Estimates, from a fitted model

Columns: ML-estimated band gap energy [eV]; ML-estimated high-frequency dielectric constant; ML-estimated formation energy [eV per atom]; ML-estimated Debye temperature Θ_D [K]
Ce2Pd2S2O5 (I4/mmm) is 1.4 7.3 -2.18 333
Al2Re3Be3H33 is 5.2 3.32 0.00 336
Mn2VSbO6 (P-1) is 2.0 4.66 -2.08 470
Bi2SBr2O11 is 3.9 4.00 -0.67 238
CoSeCl is 1.5 7.0 -0.63 230
Cu2CaP2O8 is 2.8 3.02 -2.29 467
YAgS2 is 2.6 6.1 -1.57 244
Cu0.88Ag0.1In0.95Al0.05Te2 is 1.0 9.6 -0.33 192